SrMg6SiB4 in P2_1/m, No. 11 / ML-r2SCAN meta-GGA / solar absorptance at zero transmittance 40.2 %
Sr4SiTeSe in Cc, No. 9 / ML-r²SCAN+rVV10 / cohesive energy 4.00 eV/atom
Zn10Cu2Ni3Au5 in Cmcm, No. 63 / ML-r2SCAN meta-GGA / elastic constant C66 47.5 GPa
MgAl2Te2Se2 in P1, No. 1, at 300 kelvin / ML-r²SCAN+rVV10 / κ-weighted median phonon speed 2.02 km/s
Au7ZnAl2 in I4/mmm, No. 139 / ML-r2SCAN meta-GGA / smallest eigenvalue of the unscreened plasma frequency tensor 7.00 eV
Ca2Au2US5 in C2/m, No. 12, at 300 kelvin / ML-r2SCAN meta-GGA / percentage of κ_lat carried by phonon coherences 10.4
Ca4BeCo3Si4 in I-42m, No. 121 / ML-r2SCAN meta-GGA / cohesive energy 4.14 eV/atom
Na12Cd4Cl3O9F12 in P1, No. 1 / ML-r2SCAN meta-GGA / maximum energy harvesting figure of merit 0.73 GPa
CsBaPS3 in P2_1/c, No. 14 / ML-r²SCAN+rVV10 / ρ_calc 3.65 g cm⁻³
film of AgAlTe2(101) [I-42d] on MgMoN2(10-10) [P6_3/mmc], fit 2 / ML-r²SCAN+rVV10 / shortest interatomic distance across the interface 2.04 Å
YScBiSe in R3m, No. 160 / ML-r²SCAN+rVV10 / real part ε_1 of the complex permittivity for 633 nm light 6.2
BaMg3Ga4 in P4/mmm, No. 123 / ML-r2SCAN meta-GGA / elastic constant C13 31 GPa